Estimates for ideal, clean interfaces

Crystal; Method; Remark; Work of interfacial separation [J/m^2]
I4/mcm CuAl2(211) on Fm-3m PtSn2(110); surrogate r2SCAN+rVV10; -; 1.8
Rh (110) [Fm-3m]/InGaSb₂ (100) [P-4m2] [zincblende (110)] interface; surrogate r2SCAN+rVV10; this method failed a lab check: work of separation; 3.3